- La<sub>2</sub>CuYS<sub>5</sub> (space group Pnma): ML-r²SCAN r2SCAN gap without the coupling 1.01 eV
- Ta3Ru3Ge2Si (space group P-62m): ML-r²SCAN mean interband ε2 from 800 to 2500 nm 29.8